triclinic Cr2Cd2Re3W3Se8S12 in P1; ML-r2SCAN+rVV10 shifted to the HSE06 gap; birefringence at long wavelengths 0.40
hexagonal Ca7H12Br2 in P-6; ML-r2SCAN shifted to the HSE06 gap; birefringence at long wavelengths 0.0196